Machine-learning estimates, not calculations

Formula; Theory; W_sep [J m-2]
LaRh₂(110) (Fd-3m) deposited on TmIn₃(110) (Pm-3m); ML-r²SCAN+rVV10; 3.15